amorphous Al38Sc27Mo19Hf16 oxide by ML-r²SCAN (remark: a learned potential made the glass) => static dielectric constant 15
Sr2ScRhO6(110) in Fm-3m by ML-PBEsol => electron work function 5.2 eV
zinc silicon nitride (010) with a magnesium metagermanate (11-1) overlayer by ML-r2SCAN+rVV10 with HSE06 band edges => valence band offset ΔE_v (positive if lower in ZnSiN2) -1.2 eV
CaSc2TiO6 in R3, Cl on O's site by ML-r2SCAN with HSE06 band edges (remark: further charges may be stable) => (+1/0) charge transition level above the VBM 4.2 eV
BaSi on In2AsP(001) by ML-r2SCAN with HSE06 band edges (remark: this method failed a lab check) => n-type barrier height -0.3 eV
Na2Tb3Al13Ge2Pd3(131) in Fmm2 by ML-r2SCAN+rVV10 => electron work function 4.0 eV
Sr6In3Ni14Pd6Ru6 in C2/c, (In_Ru + Ru_In) defect complex, charge: 0 by ML-r²SCAN => site-exchange energy for two neighboring atoms 0.5 eV
amorphous P52Ba48 oxide by ML-r2SCAN+rVV10 (remark: a learned potential made the glass) => formation energy -2.9 eV atom⁻¹
K3V9AgGeSbS21 in P2_1/c, at 300 kelvin by ML-r²SCAN => κ_lat without phonon-isotope scattering 0.9 W/mK
Bi5TiNbMoO15 in C2 by ML-r²SCAN => hole effective mass m_p* 3 m_e
Fe2AlGe3 in Pmmn by ML-r²SCAN => predicted band gap E_g 0.0 eV
AsO(PO4) in C2/c by ML-r²SCAN => average electron effective mass 0.6 m_e
Ti15SbO7N17 in P1, neutral N monovacancy, N-rich by ML-r²SCAN => defect formation enthalpy ΔH_f 0.6 eV
tin monoxide (001) deposited on strontium pyrotantalate (010), coincidence cell 2 by ML-r2SCAN+rVV10 (remark: this method failed a lab check) => ideal work of separation (W_sep) 0.3 J m⁻²
a-SiO2/a-HfO2 interface with Ba–Sc oxide interlayer (cation ratio 50:50) by ML-r²SCAN (remark: a learned potential made the glass; this method failed a lab check; the HfO2 is largely crystalline) => Vth change -0.87 V
La2AgPd3Si4 in P-4m2 by ML-r²SCAN => intraband plasma frequency 4.8 eV
ML molybdenum diselenide supported on vanadium nitride (100) by ML-r2SCAN+rVV10 with HSE06 band edges (remark: this method failed a lab check) => n-type barrier height 0.3 eV
Sc4Nb2Ge2Ru2C5 in P2_1 by ML-r²SCAN => modulus of rigidity 96 GPa
lithium chloride (100) deposited on silica(101) (P4_32_12), coincidence cell 2 by ML-r2SCAN+rVV10 (remark: this method failed a lab check) => ideal work of separation (W_sep) 1.1 J m⁻²
SrBr2·2H2O in C2/c by ML-r²SCAN => average electron effective mass 0.4 m_e
Ra2LaNbO6 in C2/m by ML-r²SCAN => ε(0) 49
Hg in Pd at 450 K by ML-r²SCAN => intergranular segregation free energy -0.3 eV
Ti3Ru/amorphous silica gate stack by ML-r²SCAN (remark: a learned potential made the glass) => unrelaxed work of separation 3.0 J m⁻²
NH4BPO4F in P213 by ML-r²SCAN => predicted band gap E_g 6.7 eV
Ag(Li) alloy at 600 K by ML-r²SCAN => intergranular segregation free energy -0.1 eV
β-tungsten, single silicon impurity atom by ML-r²SCAN => heat of solution with respect to the pure elemental solute 0.2 eV
Lu3Zn4CdAg26Rh2 in P-4m2, (110) surface by ML-r2SCAN+rVV10 => electron work function 4.2 eV
Be7Sn5O12 in P3m1 by ML-r2SCAN+U => average electron effective mass 0.6 m_e
SrPdSc2O6 in P2_1/c by ML-HSE06 => predicted band gap E_g 3.4 eV
AgHg3VO6 in R-3c by ML-HSE06 => optical dielectric constant 5.3
InGaP (6.25% In)–Zn0.8125Cd0.0625Mg0.125Se heterointerface, (001) orientation, at the in-plane lattice constant of GaP by ML-HSE06+SOC (remark: this method failed a lab check) => conduction band offset ΔE_c (positive if lower in In0.0625Ga0.9375P) -0.2 eV
Y19Sn4Pd2Au8 in R3m by ML-r²SCAN => incompressibility 71 GPa